Properties predicted by machine learning (not first-principles results):

[ML-r²SCAN+rVV10] Fd-3m HfW2(111) on Fd-3m SrPd2(111) (remark: this method failed a lab check): interface separation energy = 3.88 J/m2
[ML-r²SCAN+rVV10] Pm-3m LaPb3(110) on Fm-3m NaCl(100) (remark: this method failed a lab check): interface separation energy = 0.38 J/m2
[ML-r²SCAN+rVV10] LaGaO3 (100) [Pnma] deposited on PrHg (110) [Pm-3m] (remark: this method failed a lab check): interface separation energy = 2.07 J/m2
[ML-r²SCAN+rVV10] P63/mmc Ti2GaC(0001) on C2/c BiO2(111) (remark: this method failed a lab check): interface separation energy = 6.46 J/m2
[ML-r²SCAN+rVV10] YB6 (111) [Pm-3m] deposited on MoSe2 (0001) [P6_3/mmc] (remark: this method failed a lab check): interface separation energy = 0.42 J/m2
[ML-r²SCAN+rVV10] ZnWO4 (010) [P2/c] deposited on RbLuSe2 (0001) [R-3m] (remark: this method failed a lab check): interface separation energy = 0.32 J/m2
[ML-r²SCAN+rVV10] GaS (0001) [P6_3/mmc] deposited on Ca2SnO4 (101) [Pbam], lattice match 2 (remark: this method failed a lab check): interface separation energy = 0.34 J/m2
[ML-r²SCAN+rVV10] Ag (111) [Fm-3m] deposited on AlAs (100) [F-43m] (remark: this method failed a lab check): interface separation energy = 1.39 J/m2